Throughout this document, values are a machine-learned model's estimates of what the named functional would produce, not calculations or measurements. Some random noise has been added.

The pair binding energy for neutral defects (isolated defects minus complex) that estimated HSE assigns to a La–S defect pair (La_Ge–S_i) in α-Ge is 1.9 eV.
Estimated HSE binding energy for neutral defects (> 0 is attractive) for the (Li(Ge) + C(i)) complex in Ge: 3.0 eV.
The short answer is that the estimated HSE complex binding energy (positive means attraction) for neutral pair from neutral constituents for the La-Si pair (La(Ga)–Si(O)) in beta-Ga2O3 is -0.54 eV.
In this work, the segregation energy (dopant energy at the best interface site minus that inside the semiconductor) for Ga occupying one Si site at the junction of ScNi₂Ga (relaxed from COD 1523490) and Si (111) (remark: an idealized interface) at the estimated r²SCAN level is -1.26 eV.
Entry for a V(Cu)-Bi(Cu) pair in cuprite Cu₂O: estimated HSE association energy (neutral pair from neutral constituents, energy cost of separating the pair) = 2.43 eV.
Entry for the vacancy-hydrogen pair (V(Si)–H(i)) in HfSiO4 (I41/amd): estimated HSE pair binding energy (isolated defects minus complex) for neutral defects = 5.62 eV.
Going by estimated r2SCAN+rVV10, the relaxed adhesion energy (work per area to split the interface, minimized over which surface keeps the impurity) for the Al₃Sc (111)/B-ended VB₂ (0001) boundary decorated with 5.2 atoms of B per square nanometre (remark: this method has passed no lab check, and failed one on pairs that react) should be 2.6 J m⁻².
The work of separation (relaxed separated slabs minus the joined interface, per unit area, with the impurity on its preferred side) for KBr (110) coated with Be (0001), with 0.12 ML of Cr at the boundary (remark: this method failed a lab check: a work of adhesion's change between two substrates), according to estimated r2SCAN+rVV10, is 0.7 J m⁻².
If you need the E_bind for neutral defects (energy cost of separating the pair) for the lanthanum-aluminum pair (La_Si–Al_Ge) in zinc-blende SiGe (atomically ordered alloy), estimated HSE gives 0.8 eV.
Note that the estimated HSE binding energy (positive if they attract) (between neutral defects) for C on O's site next to interstitial Mo in β-Ga2O3 (C2/m) is 4.2 eV.
The predicted pair binding energy for neutral defects (positive = bound) for the complex formed by sodium in an interstitial position and ruthenium in an interstitial position in diamond-cubic Ge, using estimated HSE, is about 1.3 eV.
In estimated r2SCAN+rVV10, the work of separation associated with Ir (111) on ZnTiO₃ (0001) with O at a dose of 9.0e14 cm^-2 where the two meet (remark: this method failed a lab check: a work of adhesion's change between two substrates) is 0.80 J m⁻².
For the Eb (energy released on pairing) for neutral pair from neutral constituents for a substitutional calcium dopant neighboring a substitutional gallium dopant (CaGe–GaGe) in α-germanium, the estimated HSE value is 1.07 eV.
The table lists the estimated HSE binding energy (positive if they attract) (between neutral defects) for the W_{i}–O_{Si} pair in zincblende Si0.5Ge0.5 (ordered mixed crystal) as 2.31 eV.
System: Si incorporated on the B sublattice paired with O in an interstitial position in boron nitride (BN) (F-43m); functional: estimated HSE; binding energy (positive if they attract) (between neutral defects): about 3.4 eV.
The estimated r²SCAN result for the work of adhesion (energy per area to part the interface into relaxed surfaces, leaving the impurity where the energy is lower) of the Cu (001)/RuB₂ (110) boundary decorated with O at 3/4 monolayer coverage (remark: not checked against measurements) is about 1.1 J m⁻².
The estimated r2SCAN+rVV10 data give the relaxed work of separation (impurity left on the energetically preferred surface) for the Cu (001)/VSi-ended V₃Si (001) interface with a sheet density of 2.3e14 O atoms per cm² (remark: this method has passed no lab check, and failed one on pairs that react) as about 3.0 J m⁻².
Note that the estimated r²SCAN bulk-to-interface segregation energy for substitutional C at the interface of Ge (001) with an overlayer of ZrN (remark: an idealized interface) is -0.2 eV.
